Estimated by a model fitted to DFT

Within ML-HSE06 hybrid DFT, interstitial Y (Y_{i}) diffusion in α-quartz SiO2 (singly positive) is found to have a migration barrier of 0.46 eV.
Within estimated r2SCAN meta-GGA, Ta migration by the interstitial mechanism in WS2 (P63/mmc) (bulk 2H, charge +3) is found to have a migration barrier of 1.44 eV.
Vacancy-mediated S diffusion on the O sublattice in wurtzite BeO (net charge 0) was studied in surrogate r2SCAN meta-GGA, where its migration barrier equals 5.01 eV.
Vacancy-mediated K diffusion on the W sublattice in bcc W was studied in ML-predicted r2SCAN meta-GGA, where its migration barrier equals 2.21 eV.
Interstitial Mn (Mn_{i}) diffusion in wurtzite AlN (doubly positive) was studied in ML-estimated HSE06 hybrid DFT, where its migration barrier equals 1.8 eV.
Vacancy-mediated Li diffusion on the C sublattice in diamond-cubic C (triply negative) was studied in ML-predicted HSE06 hybrid DFT, where its migration barrier equals 6.69 eV.
Interstitial Be (Be_{i}) diffusion in rhombohedral YOF (doubly positive) was studied in ML-r2SCAN meta-GGA, where its migration barrier equals 0.99 eV.
Interstitial Y (Y_{i}) diffusion in α-quartz GeO2 (triply positive) was studied in ML-predicted HSE06 hybrid DFT, where its migration barrier equals 0.55 eV.
Mo migration by the vacancy mechanism in Ga2O3 (C2/m) (β-phase, on Ga's site, paired with a vacancy of Ga, charge -3) was studied in ML-predicted HSE06 hybrid DFT, where its migration barrier equals 2.48 eV.
Se migration by the vacancy mechanism in HfO2 (Pca21) (polar orthorhombic, on O's site, paired with a vacancy of O, charge +2) was studied in estimated r2SCAN meta-GGA, where its migration barrier equals 1.98 eV.
Within estimated r2SCAN meta-GGA, vacancy-mediated P diffusion on the Ga sublattice in zinc-blende GaAs (singly negative) is found to have a migration barrier of 2.72 eV.
Within ML-r2SCAN meta-GGA, vacancy-mediated O diffusion on the Ti sublattice in rock-salt TiN is found to have a migration barrier of 4.1 eV.
Mn migration by the interstitial mechanism in Y2O3 (Ia-3) (bixbyite, charge +4) was studied in ML-r2SCAN meta-GGA, where its migration barrier equals 1.6 eV.
Within estimated r2SCAN meta-GGA, F migration by the vacancy mechanism in SiC (P63mc) (4H, on Si's site, paired with a vacancy of Si, charge -2) is found to have a migration barrier of 5.34 eV.
Within surrogate r2SCAN meta-GGA, interstitial Ge (Ge_{i}) diffusion in zinc-blende ZnSe (doubly positive) is found to have a migration barrier of 0.83 eV.
Within estimated r2SCAN meta-GGA, interstitial Al (Al_{i}) diffusion in zinc-blende InP (singly positive) is found to have a migration barrier of 1.23 eV.
Within ML-r2SCAN meta-GGA, interstitial S (S_{i}) diffusion in β-Si3N4 (singly positive) is found to have a migration barrier of 0.7 eV.
Within ML-estimated HSE06 hybrid DFT, interstitial Ar (Ar_{i}) diffusion in zircon-type HfSiO4 (doubly negative) is found to have a migration barrier of 0.63 eV.
Within ML-r2SCAN meta-GGA, Au migration by the interstitial mechanism in ZnTe (F-43m) (zinc-blende, charge +1) is found to have a migration barrier of 0.37 eV.
Within ML-r2SCAN meta-GGA, vacancy-mediated K diffusion on the Zr sublattice in rock-salt ZrN is found to have a migration barrier of 3.7 eV.
Vacancy-mediated N diffusion on the S sublattice in zinc-blende ZnS (singly positive) was studied in ML-r2SCAN meta-GGA, where its migration barrier equals 2.07 eV.
Interstitial vanadium diffusion in bixbyite Sc2O3 (doubly positive) was studied in ML-r2SCAN meta-GGA, where its migration barrier equals 2.21 eV.
Within estimated r2SCAN meta-GGA, Ga migration by the vacancy mechanism in Pt (Fm-3m) (fcc, on Pt's site, paired with a vacancy of Pt) is found to have a migration barrier of 1.04 eV.
Within ML-estimated r2SCAN meta-GGA, interstitial Sr (Sr_{i}) diffusion in ordered crystalline InGaZnO4 (doubly positive) is found to have a migration barrier of 1.29 eV.